Surrogate-model predictions

GaN, vacancy-mediated Ta diffusion on the Ga sublattice, triply negative / ML-estimated HSE06 / migration barrier 2.59 eV